Machine-learning estimates, not calculations

According to ML-estimated r²SCAN+rVV10, a film of P3121 GeO2 (10-10) on P42/mnm ZnF2 (101) has a W_sep of 2.21 J/m2.
According to ML-estimated r²SCAN+rVV10, Pm-3n V3Sn(100) on C2/c SrGeO3(10-1) (remark: this method failed a lab check: work of separation) has a W_sep of 1.49 J/m2.
According to ML-estimated r²SCAN+rVV10, Ni (111) on anti-CdI2-structured Ta2C (0001) (remark: this method has passed no lab check, and failed one on pairs that react) has a W_sep of 5.62 J/m2.
According to ML-estimated r²SCAN+rVV10, a film of I4/mmm TiAl3 (001) on Amm2 SrNb6O16 (010) (remark: this method failed a lab check: work of separation) has a W_sep of 2.28 J/m2.
According to ML-estimated r²SCAN+rVV10, Fm-3m Rh2P(111) on Pm-3m MgAg(111) has a W_sep of 2.46 J/m2.
At the ML-estimated r²SCAN+rVV10 level, a film of F-43m GaP (100) on Fm-3m Rb2O (100) shows a W_sep of 0.51 J/m2.
According to ML-estimated r²SCAN+rVV10, a film of Fm-3m LiH (100) on I-42d AgGaTe2 (103) has a W_sep of 0.38 J/m2.
According to ML-estimated r²SCAN+rVV10, a film of P-421c Pd4S (100) on P63/mcm Zr5Ge3 (10-10) has a W_sep of 4.47 J/m2.